Calculated results with some random noise added

With approximate HSE06, we obtain for a carbon-on-oxygen substitution complexed with a magnesium-on-hafnium substitution in HfO$_{2}$ in Pca2$_{1}$, #29 (remark: the host may rearrange around C_O(+4)) an E$_{b}$ for $\mathrm{C_{O}}^{4+}$ + $\mathrm{Mg_{Hf}}^{2-}$ -> ($\mathrm{C_{O}}$-$\mathrm{Mg_{Hf}}$)$^{2+}$ (> 0 is attractive) of 3.04 eV.
Calculations on a manganese-on-gallium substitution complexed with an interstitial hydrogen atom in wurtzite GaN with approximate HSE06 yield a transition level ε(2+/+) measured from the VBM of 0.11 eV.
With approximate HSE06, we obtain for As on Si's site next to Sc on Si's site in 4H-SiC in P63mc an E$_{b}$ for p-type limit, E$_{F}$ = E$_{v}$ (> 0 is attractive) of 0.09 eV.
With approximate HSE06, we obtain for a substitutional magnesium dopant complexed with a substitutional magnesium dopant in diamond (C) an E$_{b}$ for E$_{F}$ = E$_{v}$ + E$_{g}$/2 (> 0 is attractive) of 4.45 eV.